Please note that all values here are machine-learned estimates of the indicated method's results, not actual calculations or measurements. Some random noise has been added.

With exchange and correlation described by surrogate r2SCAN, the solute segregation energy (energy with the dopant at its preferred interface site less that with it in the semiconductor) for IrSi (MnP type) on Si(110) with substitutional C on the Si site at the interface (remark: an idealized interface) is 0.2 eV.
Within the surrogate r2SCAN+rVV10 approximation, the relaxed adhesion energy (work per area to split the interface, minimized over which surface keeps the impurity) for the Ru(0001)-on-C-ended tungsten carbide-type WC(0001) interface carrying 6.8 atoms/nm² of B (remark: this method has passed no lab check, and failed one on pairs that react) takes the value 3.3 J/m².
Modelling a single Na atom replacing Sn and the Ag interstitial in adjacent positions in the SnO2 (P42/mnm) lattice with surrogate HSE06, one finds that the pair binding energy (energy of the isolated neutral defects minus that of the neutral pair) is 4.8 eV.
Turning to the interface between Na(110) and Sn-ended 211 MAX-type Zr2SnC(0001) containing 11.2 F atoms per square nanometre (remark: not checked against measurements), the surrogate r2SCAN relaxed film-substrate work of separation amounts to 1.5 J/m2.
The entry for a film of La(001) on anti-CdI2-type Nb2C(01-11) with 11.3 Ti atoms per square nanometre at the interface (remark: this method has passed no lab check, and failed one on pairs that react) records the surrogate r2SCAN+rVV10 relaxed work of separation (impurity left on the energetically preferred surface) as 2.56 J/m².
Modelling Pd(001) on rutile-type RuO2(101) with 9.6e14 S atoms per square centimetre between them (remark: this method has passed no lab check, and failed one on pairs that react) with surrogate r2SCAN+rVV10, one finds that the relaxed separation energy per unit area is 0.6 J/m2.
This section concerns a pair of adjacent defects in SnO2 comprising Sc substituting for Sn and a vacant Sn site, whose neutral-pair binding energy (positive when the pair is more stable than its separate neutral parts) in surrogate HSE06 is -1.02 eV.
Next is Mn at an interstitial site and an extra Pt atom between lattice sites on neighbouring sites in SiGe, ordered as zinc blende (the real alloy is random), where surrogate HSE06 puts the complex binding energy (sum of the two neutral formation energies minus that of the neutral pair) at about 0.76 eV.
In surrogate r2SCAN, the bulk-to-interface transfer energy (dopant energy at the best interface site minus that in the semiconductor) associated with the Ta interstitial at the interface that Si(001) forms with HfIr3 (remark: an idealized interface) is about -3.33 eV.
For reference, the surrogate HSE06 binding energy (energy released when two neutral defects form a neutral pair) for Cl on the O sublattice with one Li atom in place of a host Sn atom as its nearest neighbour in SnO2 is about 4.3 eV.
For the Pt(001)/Li2O(110) (antifluorite structure) stack with 2.3 atoms/nm² of O between the layers (remark: not checked against measurements), surrogate r2SCAN gives the relaxed separation energy per unit area as 1.13 J/m².
We report the surrogate HSE06 trap binding energy (last interstitial only, all species neutral, positive if trapped) for the vacancy-dopant cluster As3V in germanium after capturing Ag at an interstitial site as 3.64 eV.
The table lists the surrogate HSE06 neutral-state binding energy for a single Ni interstitial and Bi at a site normally held by O in adjacent positions in the HfSiO4 (I41/amd) lattice as about 4.8 eV.
